formula	theory	remark	result
junction between In$_{0.125}$Al$_{0.625}$Ga$_{0.25}$N and ZnO, strained to GaN (0001)	ML-HSE06+SOC	this method failed a lab check	conduction band offset E$_c$(ZnO) − E$_c$(In$_{0.125}$Al$_{0.625}$Ga$_{0.25}$N) -0.71 eV
junction between MgS$_{1-x}$Te$_x$ (x = 0.125) and Zn$_x$Cd$_{1-x}$S (x = 0.3125), strained to Ge (001)	ML-HSE06+SOC	this method failed a lab check	conduction band offset E$_c$(Zn$_{0.3125}$Cd$_{0.6875}$S) − E$_c$(MgS$_{0.875}$Te$_{0.125}$) -1.11 eV
AlAs0.75P0.25/In0.5625Ga0.4375As on InP(001)	ML-HSE06+SOC	this method failed a lab check	conduction band offset E$_c$(In$_{0.5625}$Ga$_{0.4375}$As) − E$_c$(AlAs$_{0.75}$P$_{0.25}$) -0.50 eV
junction between InP$_{1-x}$Sb$_x$ (x = 0.9375) and MgTe, strained to AlSb (110)	ML-HSE06+SOC	this method failed a lab check	conduction band offset E$_c$(MgTe) − E$_c$(InP$_{0.0625}$Sb$_{0.9375}$) 1.11 eV
junction between In$_x$Ga$_{1-x}$P (x = 0.25) and GaAs$_{1-x}$P$_x$ (x = 0.4375), strained to In$_{0.8125}$Ga$_{0.1875}$P (001)	ML-HSE06+SOC	this method failed a lab check	conduction band offset E$_c$(GaAs$_{0.5625}$P$_{0.4375}$) − E$_c$(In$_{0.25}$Ga$_{0.75}$P) -0.05 eV
junction between AlAs$_{1-x}$Sb$_x$ (x = 0.1875) and Hg$_{0.0625}$Zn$_{0.9375}$Se$_{0.875}$Te$_{0.125}$, strained to InSb (001)	ML-HSE06+SOC	this method failed a lab check	conduction band offset E$_c$(Hg$_{0.0625}$Zn$_{0.9375}$Se$_{0.875}$Te$_{0.125}$) − E$_c$(AlAs$_{0.8125}$Sb$_{0.1875}$) -0.31 eV
ZnS0.25Se0.75/HgS on ZnSe(001)	ML-HSE06+SOC	this method failed a lab check	conduction band offset E$_c$(HgS) − E$_c$(ZnS$_{0.25}$Se$_{0.75}$) -1.58 eV
InP/AlAs0.875Sb0.125 on InAs(001)	ML-HSE06+SOC	this method failed a lab check	conduction band offset E$_c$(AlAs$_{0.875}$Sb$_{0.125}$) − E$_c$(InP) 0.38 eV